Note: every value here is a machine-learned estimate of the named method's result; none was calculated or measured. Some random noise has been added.

In the case of a palladium-for-nitrogen substitution adjacent to a hydrogen-for-oxygen substitution (Pd_N–H_O) in sinoite (Si2N2O), the binding energy (neutral defects, energy released on pairing) from estimated DFT-HSE06 is 0.89 eV.
Within the estimated DFT-HSE06 approximation, the Eb (neutral pair from neutral constituents, isolated defects minus complex) for N replacing O adjacent to Au replacing Be (N_O–Au_Be) in wurtzite BeO takes the value about 2.2 eV.
The energy of segregation (dopant at the optimal interface site minus dopant in the semiconductor) obtained with estimated DFT-r2SCAN for F at an interstitial site in the interfacial region of Er5Si3/SiGe (001) (remark: an idealized interface) is -2.8 eV.
The table lists the estimated DFT-r2SCAN impurity-modified work of separation for Cr (110) on Si2N2O (110) with S impurities at 6.6e14 cm⁻² where the two meet (remark: not checked against measurements) as about 0.42 J m⁻².
For the segregation energy per dopant atom of the As-on-Si substitution at the interface of NbB2 on Si (110) (remark: an idealized interface), estimated DFT-r2SCAN yields -1.0 eV.
Here the total binding energy (fully separated minus clustered, neutral charge states throughout) for the PSe2V cluster in diamond-cubic Ge (Fd-3m) is given by estimated DFT-HSE06 as 5.9 eV.
Going by estimated DFT-HSE06, the sequential binding energy (energy with which the preformed neutral cluster holds one further neutral interstitial) for one F atom in an interstitial position added to a single Se4V defect in diamond-cubic Ge (Fd-3m) should be about 1.66 eV.
The predicted complex binding energy (neutral defects, positive = bound) for a Zn–Fe defect pair (Zn(i)–Fe(i)) in indium monophosphide (InP), using estimated DFT-HSE06, is about 1.1 eV.
The estimated DFT-HSE06 binding energy of the complex for neutral pair from neutral constituents (isolated defects minus complex) for a vacancy on the Ge sublattice paired with interstitial Pt in zinc-blende SiGe (ordered alloy structure) is 4.43 eV.
The estimated DFT-HSE06 result for the association energy (energy cost of separating the pair) for neutral pair from neutral constituents of a Ba–Cu defect pair (Ba(Ge)–Cu(Si)) in zinc-blende Si0.5Ge0.5 (F-43m, cubic, ordered alloy structure) is 1.79 eV.
In estimated DFT-HSE06, the pair binding energy (neutral pair from neutral constituents, > 0 is attractive) associated with a Be_Ti-F_i pair in anatase TiO2 (#141) is about 0.60 eV.
Within estimated DFT-r2SCAN, the relaxed separation work (lower of the values for leaving the impurity on the film or on the substrate) for a film of Ag (111) on rutile-structured GeO2 (101) with a sheet density of 6.5e14 F atoms per cm² at the interface (remark: not checked against measurements) comes to 1.45 J m⁻².
At the estimated r2SCAN+rVV10 level, the work of separation for a film of Pt (111) on MgAl2O4 (001) with C impurities at 6.9e14 cm⁻² at the interface (remark: this method failed a lab check: a work of adhesion's change between two substrates) is 0.61 J m⁻².
[estimated r2SCAN+rVV10] The film-substrate work of separation (including relaxation, with the impurity remaining on the surface where it is more stable) for the Ta (110)/MoSi2 (001) stack with H at an areal density of 2.2 nm^-2 between the layers (remark: this method has passed no lab check, and failed one on pairs that react) is 4.32 J m⁻².
Question: For P at a site normally held by Ge at the ScSi/Ge (110) interface (remark: an idealized interface), what is the segregation energy per dopant atom in estimated DFT-r2SCAN? Answer: about -1.5 eV.
Estimated DFT-r2SCAN segregation energy (energy change on moving the dopant from inside the semiconductor to its most stable interface site) for the W_i defect sitting between the Rh2Ge film and the Si (001) surface (remark: an idealized interface): about -2.6 eV.
With the estimated DFT-HSE06 functional, the binding energy E_b (neutral defects, energy released on pairing) for the chromium–nickel complex (Crᵢ–Niᵢ) in orthorhombic hafnia (HfO₂) (Pca2₁) works out to 0.7 eV.
